Surrogate-model predictions

## F-43m CdSe(110) on R-3m RbSmSe2(0001)
estimated r2SCAN+rVV10 results
separation work: 0.25 J/m2

## film of BaB₂Se₆ (001) [Cmce] on GaP (110) [F-43m]
estimated r2SCAN+rVV10 results
separation work: 0.27 J/m2

## film of TiSi₂ (001) [Fddd] on Sb₂TeSe₂ (0001) [R3m]
estimated r2SCAN+rVV10 results
remark: this method failed a lab check: work of separation
separation work: 0.96 J/m2

## P6/mmm VB2(10-11) on Fm-3m PtSn2(111)
estimated r2SCAN+rVV10 results
separation work: 1.46 J/m2

## Cmcm NiB(111) on Pnma GeS(100)
estimated r2SCAN+rVV10 results
remark: this method failed a lab check: work of separation
separation work: 0.67 J/m2

## Pnma YCuS2(001) on I-42d CuPN2(100)
estimated r2SCAN+rVV10 results
separation work: 0.94 J/m2

## film of V₃Sn (111) [Pm-3n] on Ag (100) [Fm-3m]
estimated r2SCAN+rVV10 results
separation work: 2.41 J/m2

## P63/mmc CuS(0001) on F-43m BN(111)A
estimated r2SCAN+rVV10 results
remark: this method failed a lab check: work of separation
separation work: 1.19 J/m2

## film of YB₄ (001) [P4/mbm] on MgS (100) [Fm-3m]
estimated r2SCAN+rVV10 results
remark: this method failed a lab check: work of separation
separation work: 1.36 J/m2

## film of NdTe (100) [Fm-3m] on ZrB₁₂ (100) [Fm-3m]
estimated r2SCAN+rVV10 results
separation work: 1.96 J/m2

## film of W (110) [Pm-3n] on WC (10-10) [P-6m2]
estimated r2SCAN+rVV10 results
separation work: 5.56 J/m2

## film of As (0001) [R-3m] on K₂S (111) [Fm-3m]
estimated r2SCAN+rVV10 results
remark: this method failed a lab check: work of separation
separation work: 0.27 J/m2

## Pnma SrHfO3(101) on F-43m TiCoSb(100)
estimated r2SCAN+rVV10 results
separation work: 1.59 J/m2

## film of NiAl (110) [Pm-3m] on Hf₅Al₃N (0001) [P6₃/mcm]
estimated r2SCAN+rVV10 results
separation work: 3.25 J/m2

## film of Zr₃Te (110) [I-4] on RhTe (10-10) [P6₃/mmc]
estimated r2SCAN+rVV10 results
separation work: 3.57 J/m2

## interface between Mo (110) and olivine-type BeAl₂O₄ (101)
estimated r2SCAN+rVV10 results
remark: this method failed a lab check: a work of adhesion's change between two substrates
ideal work of separation (W_sep): 2.04 J/m2